Estimates for ideal, clean interfaces

surrogate r2SCAN+rVV10 gives zinc-blende ZnTe(100) with a fcc Co(100) overlayer (remark: this method failed a lab check: work of separation) a work of separation of 1.6 J/m².